{"formula": "MgGaGeAs3", "sg": "Cc", "xc": "ML-r2SCAN+rVV10 shifted to the HSE06 gap", "refractive index at long wavelengths": 3.2}
{"formula": "MgB12N2", "sg": "Imma", "xc": "ML-r2SCAN shifted to the HSE06 gap", "refractive index at long wavelengths": 2.6}
{"formula": "Ca2PN", "sg": "P21/c", "xc": "ML-r2SCAN+rVV10 shifted to the HSE06 gap", "refractive index at long wavelengths": 2.7}
{"formula": "LaFeSi2O7", "sg": "P21/c", "xc": "ML-r2SCAN+U shifted to the HSE06 gap", "refractive index at long wavelengths": 1.8}
{"formula": "Ca2ScWO6", "sg": "P21/c", "xc": "ML-r2SCAN+U shifted to the HSE06 gap", "refractive index at long wavelengths": 2.3}
{"formula": "Si14H13S2BrO2", "sg": "P21/c", "xc": "ML-r2SCAN+rVV10 shifted to the HSE06 gap", "refractive index at long wavelengths": 2.2}
{"formula": "Cs3F4", "sg": "C2/m", "xc": "ML-r2SCAN shifted to the HSE06 gap", "refractive index at long wavelengths": 1.51}
{"formula": "Tl2ReSb2F4", "sg": "C2/m", "xc": "ML-r2SCAN+rVV10 shifted to the HSE06 gap", "refractive index at long wavelengths": 2.9}
{"formula": "Ba3Eu2Ge4O14", "sg": "C2", "xc": "ML-r2SCAN+U shifted to the HSE06 gap", "refractive index at long wavelengths": 1.8}
{"formula": "MgRbBi", "sg": "R3m", "xc": "ML-r2SCAN+rVV10 shifted to the HSE06 gap", "refractive index at long wavelengths": 3.0}
{"formula": "K6TlRuF13", "sg": "P21/c", "xc": "ML-r2SCAN+rVV10 shifted to the HSE06 gap", "refractive index at long wavelengths": 1.50}
{"formula": "Sr3Y4Lu2Se12", "sg": "P-3", "xc": "ML-r2SCAN shifted to the HSE06 gap with spin–orbit coupling", "refractive index at long wavelengths": 2.5}
{"formula": "triclinic CaGe2O5", "xc": "ML-r2SCAN shifted to the HSE06 gap", "refractive index at long wavelengths": 1.8}
{"formula": "IBr (iodine(I) bromide)", "sg": "Cmcm", "xc": "ML-r2SCAN+rVV10 shifted to the HSE06 gap", "refractive index at long wavelengths": 2.6}
{"formula": "RbVS4", "sg": "C2/c", "xc": "ML-r2SCAN+rVV10 shifted to the HSE06 gap", "refractive index at long wavelengths": 2.5}
{"formula": "K2InSi4O10(OH)", "sg": "P21/m", "xc": "ML-r2SCAN shifted to the HSE06 gap", "refractive index at long wavelengths": 1.55}
{"formula": "CrSn2O4(PO4)2", "sg": "P-1", "xc": "ML-r2SCAN+rVV10 shifted to the HSE06 gap", "refractive index at long wavelengths": 1.8}
{"formula": "AgCa2ZnF8", "sg": "C2", "xc": "ML-r2SCAN shifted to the HSE06 gap", "refractive index at long wavelengths": 1.58}
{"formula": "ScTi11O20", "sg": "P-1", "xc": "ML-r2SCAN+U shifted to the HSE06 gap", "refractive index at long wavelengths": 2.6}
{"formula": "SnTiO4", "sg": "I-4m2", "xc": "ML-r2SCAN shifted to the HSE06 gap", "refractive index at long wavelengths": 2.1}
{"formula": "C2H7N4SCl", "sg": "P-1", "xc": "ML-r2SCAN+rVV10 shifted to the HSE06 gap", "refractive index at long wavelengths": 1.8}
{"formula": "FeMo2S4", "sg": "C2/c", "xc": "ML-r2SCAN shifted to the HSE06 gap", "refractive index at long wavelengths": 3.9}
{"formula": "Pb3(SeO4)2", "sg": "Pnma", "xc": "ML-r2SCAN+rVV10 shifted to the HSE06 gap", "refractive index at long wavelengths": 2.0}
{"formula": "Cd2Sb2O7", "sg": "Fd-3m", "xc": "ML-r2SCAN shifted to the HSE06 gap", "refractive index at long wavelengths": 2.0}